Output of a DFT surrogate for known or invented materials (not calculations).

Sb₂CaPtO₆ (No. 14)
functional: ML-HSE06
ΔH_f: -1.48 eV/atom